amorphous As30Ga5Te65 | ML-r²SCAN+D3 (remark: a learned potential made the glass) | predicted band gap (tail states excluded) 1.0 eV
LiCaN (Pnma, #62), point defect V_N^{0}, nitrogen-rich environment | ML-r²SCAN | ΔE_f 3.6 eV